Neural-network predictions for materials that may not exist (not simulated directly)

ML-r²SCAN run on BCo2Fe2Sm [Cmm2] finished: interband ε_2 at 0.5 eV = 60
ML-r²SCAN run on CuNiPt [I4mm] finished: interband ε_2 at 2 eV = 19
ML-r²SCAN run on Y6C2SeS3 [C2/m] finished: R at the reflectance dip = 16 %
ML-r2SCAN+rVV10 run on PbS (111) on a Li3P (10-10) substrate, coincidence cell 2 finished: minimum distance across the interface d_min = 2.4 Å
ML-r2SCAN + spin-orbit coupling run on H10N14O8Si3 [Cm] finished: conduction-band spin splitting Δ_c = 0 meV
ML-r2SCAN+rVV10 run on PCsSe2 [I-42m], at 300 K finished: heat-capacity-weighted anharmonic linewidth-to-frequency ratio in percent = 5.6
ML-r²SCAN run on CoTa5 [Cmmm] finished: maximum local magnetic moment = 1.4 μ_B
ML-r2SCAN+rVV10 run on Ta2VSe2Te4 [C2/m] finished: crystal binding energy relative to isolated atoms = 4.7 eV per atom